Pm2TiSiPt (space group No. 127) by ML-r2SCAN => cohesive energy 5.5 eV/atom
SnZnRh3 (space group No. 166) by ML-r2SCAN => cohesive energy 4.5 eV/atom
ScRhZnIn (space group F-43m) by ML-r2SCAN => cohesive energy 3.9 eV/atom
Cr4CaCuSe8 (space group No. 216) by ML-r2SCAN => cohesive energy 3.8 eV/atom
Al8Te9 (space group No. 164) by ML-r2SCAN+rVV10 => cohesive energy 3.5 eV/atom
In4CuPd3La2 (space group No. 115) by ML-r2SCAN => cohesive energy 4.0 eV/atom
Na5BrS4 (space group No. 87) by ML-r2SCAN+rVV10 => cohesive energy 3.1 eV/atom
GaHf3N4 (space group Cmmm) by ML-r2SCAN => cohesive energy 6.6 eV/atom
Bi5PdBa2 (space group No. 107) by ML-r2SCAN+rVV10 => cohesive energy 3.3 eV/atom
Zr8C3O2 (space group No. 12) by ML-r2SCAN => cohesive energy 7.1 eV/atom
SrNi2Ge2 (space group No. 63) by ML-r2SCAN => cohesive energy 4.3 eV/atom
Y5Zn3Sb4Pt2 (space group No. 87) by ML-r2SCAN+rVV10 => cohesive energy 4.6 eV/atom
HfGa2Ni6AgW2 (space group P1) by ML-r2SCAN => cohesive energy 5.1 eV/atom
Ru3S8 (space group No. 148) by ML-r2SCAN => cohesive energy 4.4 eV/atom
Sn4GeSbPt6Rh6 (space group No. 6) by ML-r2SCAN => cohesive energy 5.3 eV/atom
Zn6PdRhAu2 (space group No. 15) by ML-r2SCAN => cohesive energy 2.8 eV/atom
CrNa3O4F (space group No. 5) by ML-r2SCAN+rVV10 => cohesive energy 4.4 eV/atom
Na4PrNp3N8 (space group R-3m) by ML-r2SCAN => cohesive energy 4.8 eV/atom
Ga3Pd2Be2 (space group No. 164) by ML-r2SCAN => cohesive energy 3.8 eV/atom
LiY2TiAsPd7 (space group No. 160) by ML-r2SCAN+rVV10 => cohesive energy 4.9 eV/atom
ordered In0.5Ga0.5BiO3 (space group No. 69) by ML-r2SCAN+rVV10 => cohesive energy 4.4 eV/atom
SnMn4Se8 (space group No. 166) by ML-r2SCAN => cohesive energy 3.4 eV/atom
Ti3Er2 (space group No. 43) by ML-r2SCAN => cohesive energy 4.4 eV/atom
NiBi2S5 (space group No. 2) by ML-r2SCAN+rVV10 => cohesive energy 3.5 eV/atom